Machine-learning estimates for known or invented materials.

ML-r2SCAN+rVV10 with HSE06 band edges run on monolayer ZrSe2 on In(101) (remark: this method failed a lab check) finished: n-type barrier height = 0.21 eV
an ML model of a learned potential run on a-S₀.₅₄Se₀.₃₇Ge₀.₀₉ finished: density = 2.91 g/cm3
ML-DFT-r2SCAN run on Zr₄Ag₃Au (P4mm) finished: formation energy from the elements = -0.22 eV atom⁻¹
ML-r2SCAN+rVV10 with HSE06 band edges run on tetragonal ZrO₂(001)/CdSnP₂(100) junction finished: VBO (ZrO₂ − CdSnP₂) = -3.48 eV
ML-DFT-r2SCAN run on Cr₂Ga₈NiPd (P321) finished: intraband plasma frequency = 2.81 eV
ML-r2SCAN+rVV10 run on Ge₄S₇F₂ (C2) finished: rigidity modulus = 11.8 GPa
ML-r2SCAN with HSE06 band edges run on interface between V₂Ga₅ and H-terminated diamond(001) (remark: this method failed a lab check) finished: n-type barrier height = 4.91 eV
ML-DFT-r2SCAN run on Al₁₄Cu₁₀MoRh₃ (P-6m2), (10-11) slab finished: r²SCAN adsorption energy of H = -0.54 eV
ML-DFT-r2SCAN run on Cu₂AgBi₅Te₂Se₈ (Pba2) finished: incompressibility = 37.3 GPa
ML-r2SCAN+rVV10 run on InSn2Br5 (I4/mcm), (114) surface finished: E_surf = 0.23 J m⁻²
ML-DFT-r2SCAN run on Ba₂MgH₆ (P6₃/m) finished: effective mass of holes = 1.28 m_0
an ML model of the study of adsorption in HSE06 (starting from r2SCAN+rVV10's structures) run on V₁₃S₁₆ (P-1), (010) slab finished: HSE06 ΔE_ads(H) = -0.14 eV
ML-DFT-r2SCAN run on YRuRhB₂ (I-4m2), (001) slab finished: E_surf = 1.89 J m⁻²
ML-r2SCAN+rVV10 run on TiAl(101)/YVO₄(100) (zircon structure) interface (remark: this method failed a lab check) finished: work of separation W_sep = 1.42 J m⁻²
ML-DFT-r2SCAN run on Ba₄Ca₁₇Hg₃Pb₂F₅₂ (Pnma) finished: rigidity modulus = 33.5 GPa
ML-r2SCAN+rVV10 run on PtNOF₇ (R3m) finished: formation energy from the elements = -1.15 eV atom⁻¹